Surrogate-model predictions

Crystal, Theory, Work of separation [J/m²]
NiB(010) (Cmcm)/ScSi(010) (Cmcm) interface, ML-r²SCAN+rVV10, 2.52
MgCN2(11-20) (R-3m)/InF3(10-14) (R-3c) interface, ML-r²SCAN+rVV10, 1.6
RuB2(110) (Pmmn)/TiAl(110) (P4/mmm) interface, ML-r²SCAN+rVV10, 3.92
Pm-3m PdCu3(100) on Cmcm NbB(010), ML-r²SCAN+rVV10, 4.06